## Ti3NbAs2 (#65)
ML-r2SCAN results
average sound velocity: 3.65 km s⁻¹

## Ni3N (10-11)/CoGe (001) interface
ML-r2SCAN+rVV10 results
work function of Ni3N minus that of CoGe: 0.43 eV

## CaLa2Se4 (#166)
ML-r2SCAN+rVV10 and r2SCAN results
electron polaron binding energy: 51 meV

## VMoMn (#129)
ML-r2SCAN results
lowest plasmon frequency: 11.8 eV

## Sr3YScS6 (#167)
ML-r2SCAN+rVV10 results
ρ_calc: 3.73 g cm⁻³

## Ag2CoAlTe4 (#82)
ML-r2SCAN+rVV10 results
κ_min: 0.375 W m-1 K-1

## Y11B4Ru9 (#65)
ML-r2SCAN results
−ε′/ε″ (633 nm): 0.02

## Yb3TiAl2C2 (#156)
ML-r2SCAN results
ε2 at 0.75 eV excluding the intraband (Drude) term: 36.9

## TaIr3 (100)/fcc Co (110) interface
ML-r2SCAN+rVV10 results
work function of TaIr3 minus that of Co: 0.43 eV

## KCdWTe2Cl3 (#146)
ML-HSE06 results
estimated direct band gap: 1.55 eV

## C27H41NO8Se (#1)
ML-r2SCAN results
r2SCAN band gap without spin-orbit coupling: 3.71 eV

## Pd2Si3 (#194)
ML-r2SCAN results
reflectance at 450 nm: 48.9 %

## amorphous Zr40Al20Au17Ti23
ML-r2SCAN results
remark: a learned potential made the glass
mean coordination number ⟨r⟩: 12.2

## ReC12As3P12F32 (#1)
ML-r2SCAN results
FM stabilisation energy against the most favourable competing order: 0 meV per magnetic atom

## SrTiO3 (100) with an AlN (10-10) overlayer
ML-r2SCAN+rVV10 with HSE06 band edges results
conduction band offset ΔEc (positive if lower in SrTiO3): 3.18 eV

## MnHfSe3 (#63)
ML-r2SCAN results
spacing between the uppermost valence band and the next one of like spin: 0.109 eV